Compound & Theory & Volumetric mass density [g/cm3] \\
\hline
amorphous gallium-antimony-selenium-sulfur (9 at.% Ga, 44 at.% Sb, 20 at.% Se and 27 at.% S) & an ML model of a learned potential & 4.91 \\
amorphous gallium-silicon-selenium-sulfur (7 at.% Ga, 25 at.% Si, 51 at.% Se and 17 at.% S) & an ML model of a learned potential & 3.02 \\
amorphous Sb12Si17S71 & an ML model of a learned potential & 2.39 \\
a-Y20.7Si15.3Ti2.3O52.4N9.3 & an ML model of a learned potential & 4.17 \\
amorphous silicon-antimony-tellurium-selenium (14 at.% Si, 15 at.% Sb, 31 at.% Te and 40 at.% Se) & an ML model of a learned potential & 4.60 \\
amorphous As85Ta15 oxynitride with 35% N & an ML model of a learned potential & 4.76 \\
a-Si27La4.8Al2.8O65.4 & an ML model of a learned potential & 2.81 \\
amorphous germanium-arsenic-tellurium-selenium (11 at.% Ge, 45 at.% As, 14 at.% Te and 30 at.% Se) & an ML model of a learned potential & 4.55 \\
amorphous arsenic-sulfur (11 at.% As and 89 at.% S) & an ML model of a learned potential & 2.22 \\
amorphous Al51Si29Y20 oxide & an ML model of a learned potential & 3.21 \\
a-Al22.3Si10.6Sc4.9O62.1 & an ML model of a learned potential & 2.80 \\
amorphous gallium-arsenic-selenium (14 at.% Ga, 15 at.% As and 71 at.% Se) & an ML model of a learned potential & 4.36 \\
amorphous Si10Se90 & an ML model of a learned potential & 3.78 \\
a-Si35.9Al1.5O39.4N23.1 & an ML model of a learned potential & 2.61 \\
a-Si16.5Mg13.4Al9.4O60.6 & an ML model of a learned potential & 2.60 \\
amorphous antimony-tellurium-selenium (8 at.% Sb, 21 at.% Te and 71 at.% Se) & an ML model of a learned potential & 4.79 \\
amorphous Si54Mg46 oxynitride with 34% N & an ML model of a learned potential & 2.78 \\
a-Si24.8Ti7.1Sr2O66 & an ML model of a learned potential & 2.54 \\
amorphous Ge22Al23Sb3Te42S10 & an ML model of a learned potential & 4.59 \\
amorphous Sb25Si16S59 & an ML model of a learned potential & 2.98 \\
a-Si21.4Al8.1Ta4.4O66 & an ML model of a learned potential & 2.94 \\
amorphous Mg59Si31Ti10 oxide & an ML model of a learned potential & 2.89 \\
amorphous Si62Y24La14 oxide & an ML model of a learned potential & 3.60 \\
amorphous Si91Mg7Ti2 oxide & an ML model of a learned potential & 2.19 \\